compound & symmetry & case & theory & remark & result \\
\hline
α-FeSi2 on a GaAs(110) substrate & - & - & ML-r2SCAN & - & interface energy 1.81 J/m² \\
La4PbS8 & C2/m & neutral S vacancy, S-rich & ML-HSE06 & - & formation energy 0.71 eV \\
junction between β-Ga2O3 and β-Al1.25In0.5Ga0.25O3, (−201) orientation, at the in-plane lattice constant of β-Al0.5Ga1.5O3 & - & - & an ML model of a dielectric-dependent hybrid with spin–orbit coupling & this method failed a lab check & electron barrier from the first layer into the second 0.58 eV \\
AgY(SO4)2 & C2/m & - & ML-r2SCAN & without LO-TO splitting & highest zone-center phonon 1251 cm-1 \\
B4Sr & #127 & - & ML-r2SCAN & - & formation energy -0.38 eV/atom \\
Cl2Cu3O8PbV2 & #72 & - & ML-r2SCAN & - & electron effective mass 5.7 m_e \\
Co(10-10) contact to ML SnSe2 & - & - & ML-r²SCAN+rVV10 with HSE06 band edges & this method failed a lab check & electron barrier 0.33 eV \\
non-crystalline germanium-antimony-selenium (35 at.% Ge, 19 at.% Sb and 46 at.% Se) & - & - & ML-r²SCAN+rVV10 & a learned potential made the glass & formation energy -0.09 eV/atom \\
Se3Sr2 & #2 & - & ML-HSE06 & - & predicted band gap 2.00 eV \\
non-crystalline Si29.7Ba9.4O45.1N15.8 & - & - & ML-r²SCAN+rVV10 & a learned potential made the glass & density 3.45 g/cm³ \\
C12H12N2O5S & P-1 & - & ML-HSE06 & - & predicted band gap 3.15 eV \\
Sr2Y & #194 & - & ML-r2SCAN & - & resistivity at 300 K 75 μΩ cm \\
CaHgScTb2(010) surface & #15 & - & ML-PBEsol & - & surface energy 0.95 J/m2 \\
Fd-3m YPt2(110)/Fm-3m BaO(100) & - & - & ML-r²SCAN+rVV10 with HSE06 band edges & this method failed a lab check & electron barrier 0.23 eV \\
amorphous La51Si30Ti19 oxide & - & - & ML-r2SCAN & a learned potential made the glass & predicted gap with tail states 3.71 eV \\
Be3O4Zn & #121 & Zn_Be–Be_Zn double antisite, charge: 0 & ML-r2SCAN & - & energy to exchange two nearby atoms 0.12 eV \\